Properties predicted by machine learning for real and hypothetical materials

PdTiS4 (I4_1/amd), S_i diffusion, path: the easiest | ML-r²SCAN on a learned potential's paths | migration energy 0.56 eV
Sm2O2(SiN2) (P-3m1), O migration by the vacancy mechanism, charge: -2, path: the easiest | ML-r²SCAN on a learned potential's paths | migration energy 0.81 eV
Sr2Ni7GaP3 (P3), Sr_i diffusion, path: the easiest | ML-r²SCAN on a learned potential's paths | migration energy 0.73 eV
Gd2Sn2O7 (Fd-3m), O vacancy diffusion, ion charge: -2, path: the easiest | ML-r²SCAN on a learned potential's paths | migration energy 0.77 eV
SmTePWO9 (F-43m), Sm vacancy diffusion, ion charge: 3, path: the easiest | ML-HSE06 on a learned potential's paths | migration energy 2.69 eV
CuNiGe2O6 (P-1), Ge vacancy diffusion, ion charge: 1, path: the easiest | ML-r²SCAN on a learned potential's paths | migration energy 1.57 eV
Ra4PtO6 (R-3c), Ra vacancy diffusion, ion charge: 2, path: the easiest | ML-HSE06 on a learned potential's paths | migration energy 1.26 eV
VIn2 (I4/mmm), In migration by the interstitial mechanism, path: the easiest | ML-r²SCAN on a learned potential's paths | migration energy 0.17 eV
Zn2ZrO4 (P3), Zn vacancy diffusion, ion charge: 2, path: the easiest | ML-r²SCAN on a learned potential's paths | migration energy 0.62 eV
YCu7B6O17 (P-1), O vacancy diffusion, ion charge: -2, path: the easiest | ML-r²SCAN on a learned potential's paths | migration energy 0.77 eV
SrScO(BO3) (Pnma), Sr_i diffusion, ion charge: 2, path: the easiest | ML-r²SCAN on a learned potential's paths | migration energy 0.52 eV
Y7BRh5 (C2/c), Rh migration by the vacancy mechanism, path: the easiest | ML-r²SCAN on a learned potential's paths | migration energy 1.65 eV
Ta4GaSi (P4/mcc), Si_i diffusion, path: the easiest | ML-r²SCAN on a learned potential's paths | migration energy 1.16 eV
Al2Ti2O7 (Fd-3m), O vacancy diffusion, ion charge: -2, path: the easiest | ML-r²SCAN on a learned potential's paths | migration energy 0.52 eV
Sr10Te2Se3O5 (I-42d), Sr_i diffusion, ion charge: 2, path: the easiest | ML-r²SCAN on a learned potential's paths | migration energy 0.75 eV
Co3RuRh2 (R32), Ru migration by the vacancy mechanism, path: the easiest | ML-r²SCAN on a learned potential's paths | migration energy 1.98 eV
Sc3AuN (Imma), N migration by the interstitial mechanism, path: the easiest | ML-r²SCAN on a learned potential's paths | migration energy 1.51 eV
LaMnAu2 (Cmcm), Au vacancy diffusion, path: the easiest | ML-r²SCAN on a learned potential's paths | migration energy 0.82 eV
CaF2 (P4_2/mnm), F_i diffusion, ion charge: -1, path: the easiest | ML-r²SCAN on a learned potential's paths | migration energy 0.24 eV
LaN (Fm-3m), La_i diffusion, ion charge: 3, path: the easiest | ML-HSE06 on a learned potential's paths | migration energy 0.78 eV
La3MgNi8 (R3m), La vacancy diffusion, path: the easiest | ML-r²SCAN on a learned potential's paths | migration energy 0.67 eV
SrO2 (I4/mmm), Sr vacancy diffusion, ion charge: 2, path: the easiest | ML-HSE06 on a learned potential's paths | migration energy 1.17 eV
scheelite-type CaSeO4, Ca vacancy diffusion, ion charge: 2, path: the easiest | ML-r²SCAN on a learned potential's paths | migration energy 2.04 eV
FeNi3Si8 (Pm-3m), Si migration by the interstitial mechanism, path: the easiest | ML-r²SCAN on a learned potential's paths | migration energy 1.20 eV